Surrogate-model predictions for possibly hypothetical materials (not simulated directly).

We ran an ML model of the study of adsorption in HSE06 (starting from r2SCAN's structures) on the Be5Te3Se2 (13-1) surface [C2] and found that its hydrogen adsorption energy calculated with the HSE06 hybrid functional is 1.32 eV.
When RbKAs2Se4 [C2] is calculated with ML-r2SCAN+rVV10, the average electron effective mass is 0.60 m₀.
We ran ML-r²SCAN on Mn6Cr5Co2RuRh6 [P3m1] and found that its predicted bandgap energy is 0.00 eV.
When Sr3ZnO4 [Pm-3m] is calculated with ML-PBE0, the total (electronic + ionic) dielectric constant is 39.3.